A fitted model's guesses for materials that may not exist.

Crystal; Space group; Theory; Valence-band hole effective mass [m₀]
C₂Cl₇NO₂S; P2₁/c, no. 14; ML-r2SCAN+rVV10; 11.7
C₂₂H₁₃IO₂; P1̄, no. 2; ML-r2SCAN meta-GGA; 7.7
RuBa₂K₃O₆; C2/m, no. 12; ML-r2SCAN meta-GGA; 9.8
Ag₅YBa₂Se₆; C2/m, no. 12; ML-r2SCAN+rVV10; 0.73